Machine-learning estimates (not simulated directly).

## FeCo2Si in contact with Si(110), with segregated Ge
ML-r²SCAN with HSE06 band edges results
remark: this method failed a lab check
φBn: 0.47 eV

## RhTe2 in contact with ZnS(001)
ML-r²SCAN with HSE06 band edges results
remark: this method failed a lab check
φBn: 2.03 eV